Estimates from a network trained on simulations for known or invented materials (not first-principles results)

compound & space group & theory & largest gap in the phonon spectrum [cm^-1] \\
\hline
K6CaO4 & P6_3mc & ML-DFT-r2SCAN & 33 \\
Sr2PdSi & Amm2 & ML-DFT-r2SCAN & 50 \\